Estimated by a model fitted to DFT

TaNi3 (010)/LaGa2 (10-12) by ML-estimated r²SCAN+rVV10 -> work of separation 3.76 J m-2
Au (110)/cubic C (111) by ML-estimated r²SCAN+rVV10 (remark: this method failed a lab check: work of separation) -> work of separation 1.55 J m-2
Bi2Ir2O7 (100)/Ta3Al2C (100) by ML-estimated r²SCAN+rVV10 -> work of separation 4.97 J m-2
Fd-3m SrPd2(111) on P63/mmc Sr(0001) by ML-estimated r²SCAN+rVV10 -> work of separation 1.53 J m-2
VNi3 (001)/NiSi3P4 (100) by ML-estimated r²SCAN+rVV10 (remark: this method failed a lab check: work of separation) -> work of separation 3.93 J m-2
TaB2 (0001)/NaF (100) by ML-estimated r²SCAN+rVV10 (remark: this method failed a lab check: work of separation) -> work of separation 0.39 J m-2
NbAu2 (10-10)/MgPd (100) by ML-estimated r²SCAN+rVV10 -> work of separation 3.79 J m-2
P63/mmc Pt2Si3(10-10) on C2/m AlNbO4(001) by ML-estimated r²SCAN+rVV10 (remark: this method failed a lab check: work of separation) -> work of separation 0.71 J m-2
Fm-3m HfB12(111) on P63/mmc Mg(10-10) by ML-estimated r²SCAN+rVV10 -> work of separation 3.9 J m-2
AlF3 (11−20) covered by Be (0001) by ML-estimated r²SCAN+rVV10 (remark: this method failed a lab check: a work of adhesion's change between two substrates) -> work of separation 0.18 J m-2
KF (100)/AlNbO4 (001) by ML-estimated r²SCAN+rVV10 -> work of separation 0.55 J m-2
TmTl (111)/Be (10-10) by ML-estimated r²SCAN+rVV10 -> work of separation 2.24 J m-2
P63/mmc Cr2AlC(0001) on Pnnm FeP2(010) by ML-estimated r²SCAN+rVV10 (remark: this method failed a lab check: work of separation) -> work of separation 4.86 J m-2
Pm-3m Ni3Si(110) on R-3c InF3(01-12) by ML-estimated r²SCAN+rVV10 (remark: this method failed a lab check: work of separation) -> work of separation 1.42 J m-2
PbTe (111)/SrSi6N8 (010) by ML-estimated r²SCAN+rVV10 -> work of separation 0.61 J m-2
Ba2ZnN2 (101)/SrF2 (111) by ML-estimated r²SCAN+rVV10 -> work of separation 0.31 J m-2